Estimates, from a fitted model

# ML-estimated energy of formation [eV/at.]; ML-estimated coefficient of linear thermal expansion [10⁻⁶/K]; ML-estimated bulk modulus K [GPa]
Li2Al -0.13, 29.2, 31.6
Cd2Sn -0.01, 21.5, 45.9
HfSi1.2Zn1.8 -0.48, 12.4, 122
cubic Cd2C [Fm-3m] 0.60, 14.2, 97
LiTlO2 -1.30, 16.0, 96
Yb2CrSbO7 -2.86, 7.1, 186
TlCu 0.09, 23.6, 57
Y4P6O21 -3.19, 7.6, 85
FeHO -1.02, 16.9, 85
Y2Ge4CN6 -0.66, 6.3, 113
CMg2 -0.06, 10.7, 98
NaRhF4 -2.23, 20.2, 57
Co2S3 -0.53, 11.3, 104
W2N -0.18, 6.2, 382
PCl5 -0.75, 33.6, 7.5
Cu10Ge7 -0.01, 17.6, 110
YH4N2 -0.69, 15.0, 43.0
hexagonal V2RuC [P63/mmc] -0.44, 7.3, 255
YbNd2Ho2N5 -1.80, 8.3, 161
K2WS4 -1.05, 33.5, 15.9
cubic Cs2RbNdCl6 [Fm-3m] -2.45, 30.2, 16.5
La2MnO4 -3.27, 11.8, 121
Gd2MnN3 -1.45, 9.9, 157
Mg(GaH4)2 0.00, 22.9, 11.8